Machine-learning estimates, not calculations

When Pnma Pt2Ge3(001) on I4/mcm Hf2Si(101) is calculated with estimated r2SCAN+rVV10, the ideal work of separation (W_sep) is 3.4 J/m².
When Cu15Si4(100) on a BaTe(100) substrate is calculated with estimated r2SCAN+rVV10 (remark: this method failed a lab check: work of separation), the ideal work of separation (W_sep) is 1 J/m².
We ran estimated r2SCAN+rVV10 on PdGe(101) on a BaTe(100) substrate (remark: this method failed a lab check: work of separation) and found that its ideal work of separation (W_sep) is 0.9 J/m².
When Cs2HgO2(001) on a ThCl4(001) substrate is calculated with estimated r2SCAN+rVV10, the ideal work of separation (W_sep) is 0.3 J/m².
We ran estimated r2SCAN+rVV10 on Pmmn RuB2(001) on C2/m TaSb2(001) and found that its ideal work of separation (W_sep) is 3.8 J/m².
We ran estimated r2SCAN+rVV10 on ScRh3(100) on a Rh(111) substrate and found that its ideal work of separation (W_sep) is 4.6 J/m².
When Fm-3m TaN(100) on P42/mnm SnO2(100) is calculated with estimated r2SCAN+rVV10 (remark: this method failed a lab check: work of separation), the ideal work of separation (W_sep) is 3.1 J/m².
We ran estimated r2SCAN+rVV10 on Sr(111) on MoC(10−10) (tungsten carbide structure) (remark: this method has passed no lab check, and failed one on pairs that react) and found that its separation work is 2.5 J/m².
We ran estimated r2SCAN+rVV10 on P-3m1 SrMg2Sb2(0001) on I4/mmm Ba2ZnN2(001) and found that its ideal work of separation (W_sep) is 1.1 J/m².
When Zr2Si(101) on a Hf3AlN(001) substrate is calculated with estimated r2SCAN+rVV10, the ideal work of separation (W_sep) is 2.9 J/m².
We ran estimated r2SCAN+rVV10 on P63/mmc Zr2InN(10-10) on Pnma Sr2Ge(100) (remark: this method failed a lab check: work of separation) and found that its ideal work of separation (W_sep) is 0.8 J/m².
When LaPb3(110) on a KTaO3(110) substrate is calculated with estimated r2SCAN+rVV10 (remark: this method failed a lab check: work of separation), the ideal work of separation (W_sep) is 1.4 J/m².
When MnAs(10-10) on a CrB(021) substrate is calculated with estimated r2SCAN+rVV10, the ideal work of separation (W_sep) is 3.1 J/m².
We ran estimated r2SCAN+rVV10 on Ir3Si4(100) on a La2O2Te(101) substrate (remark: this method failed a lab check: work of separation) and found that its ideal work of separation (W_sep) is 1 J/m².
When Cu(001) on RuO2(110) (rutile structure) is calculated with estimated r2SCAN+rVV10 (remark: this method has passed no lab check, and failed one on pairs that react), the separation work is 2.1 J/m².
We ran estimated r2SCAN+rVV10 on P21/m HfTe3(001) on I-42m Cu2ZnSiTe4(001) (remark: this method failed a lab check: work of separation) and found that its ideal work of separation (W_sep) is 0.4 J/m².
When WSe2(0001) on a Bi2O3(010) substrate is calculated with estimated r2SCAN+rVV10, the ideal work of separation (W_sep) is 0.2 J/m².
We ran estimated r2SCAN+rVV10 on Co(0001) on C(0001) (graphite structure) (remark: this method failed its lab check) and found that its separation work is 0.3 J/m².
When TiO(201) on a PrOI(001) substrate is calculated with estimated r2SCAN+rVV10 (remark: this method failed a lab check: work of separation), the ideal work of separation (W_sep) is 0.6 J/m².
When Pm-3m CoAl(110) on Fddd Sc2Te3(001) is calculated with estimated r2SCAN+rVV10 (remark: this method failed a lab check: work of separation), the ideal work of separation (W_sep) is 1.7 J/m².
When P6222 NbSi2(10-10) on Fddd RuGa2(111) is calculated with estimated r2SCAN+rVV10 (remark: this method failed a lab check: work of separation), the ideal work of separation (W_sep) is 3 J/m².
We ran estimated r2SCAN+rVV10 on Fd-3m ScNi2(100) on P42/mnm ZnF2(100) (remark: this method failed a lab check: work of separation) and found that its ideal work of separation (W_sep) is 3.2 J/m².
We ran estimated r2SCAN+rVV10 on Y2Ge2O7(001) on a MgO(100) substrate and found that its ideal work of separation (W_sep) is 0.9 J/m².
We ran estimated r2SCAN+rVV10 on TaB2(10-11) on a RbO(011) substrate (remark: this method failed a lab check: work of separation) and found that its ideal work of separation (W_sep) is 0.5 J/m².
We ran estimated r2SCAN+rVV10 on Zr(10-10) on a Ho2O2Se(0001) substrate (remark: this method failed a lab check: work of separation) and found that its ideal work of separation (W_sep) is 2.3 J/m².
We ran estimated r2SCAN+rVV10 on I4/mmm MoSi2(001) on P42/m PdS(101) (remark: this method failed a lab check: work of separation) and found that its ideal work of separation (W_sep) is 2.1 J/m².
We ran estimated r2SCAN+rVV10 on AlSb(111)B on a LiNbO2(0001) substrate and found that its ideal work of separation (W_sep) is 1 J/m².
We ran estimated r2SCAN+rVV10 on Ti2GaN(0001) on a Ni3Sn4(20-1) substrate and found that its ideal work of separation (W_sep) is 3.7 J/m².
When R-3 ZnSnF6(01-12) on Pnma Sr2Si(001) is calculated with estimated r2SCAN+rVV10, the ideal work of separation (W_sep) is 2.3 J/m².
We ran estimated r2SCAN+rVV10 on P213 RuGe(100) on P63mc CdS(11-20) and found that its ideal work of separation (W_sep) is 1.3 J/m².
When Ag(100) on a HfW2(100) substrate is calculated with estimated r2SCAN+rVV10, the ideal work of separation (W_sep) is 3.2 J/m².
When P43212 Cu2S(101) on F-43m AgI(110) is calculated with estimated r2SCAN+rVV10, the ideal work of separation (W_sep) is 0.3 J/m².